Learned estimates of DFT results for materials that may not exist (not calculations).

ML-r²SCAN + spin-orbit coupling run on monoclinic ordered AgAlTe0.5Se1.5 (space group C2, #5) finished: valence-band spin-splitting strength αv = 0.361 eV Å
ML-r²SCAN + spin-orbit coupling run on monoclinic InAgSiTe4 (space group P21, #4) finished: valence-band spin-splitting strength αv = 0.247 eV Å
ML-r²SCAN + spin-orbit coupling run on monoclinic HLi4AuO4 (space group C2/m, #12) finished: valence-band spin-splitting strength αv = 0.000 eV Å
ML-r²SCAN + spin-orbit coupling run on Ba2LaY3Hf2N8 (space group P-1) finished: valence-band spin-splitting strength αv = 0.000 eV Å